crystal, symmetry, case, theory, ionization potential [eV]
BaLaF5(30-31), "P63/mmc, No. 194", from the bulk band edges, ML-DFT-HSE06, 9.43
ScGe2Te5Pb4Au(011), "P1, No. 1", from the bulk band edges, ML-DFT-HSE06, 4.69
Li3NbS4(100), "I41/amd, No. 141", from the bulk band edges, ML-DFT-HSE06, 6.53
La4FeGa3O12(11-23), "R-3c, No. 167", from the bulk band edges, ML-r²SCAN+U, 6.15
Na2Se(111), "Fm-3m, No. 225", from the bulk band edges, ML-DFT-HSE06, 4.48
Ca6N3P, Pm, "(101) surface, from the bulk band edges", ML-DFT-HSE06, 2.79
AgFeO2(10-11), "P63/mmc, No. 194", from the bulk band edges, ML-r²SCAN+U, 4.85
BiSGaO5(100), "Pbam, No. 55", from the bulk band edges, ML-r²SCAN+U, 6.78